Estimates from a network trained on simulations for real and hypothetical materials (not simulated directly)

## NiGa2Cl8 (space group C2/c)
ML-r2SCAN+U+rVV10 results
electron band mass: 33 m₀